Neural-network predictions (not first-principles results):

Al2SbAs (space group P-4m2), As migration by the interstitial mechanism, path: the easiest | ML-HSE06 on a learned potential's paths | migration barrier 0.89 eV
Ca3Pt7B2 (01-15) (space group R-3m) | ML-r2SCAN | surface energy 1.45 J/m2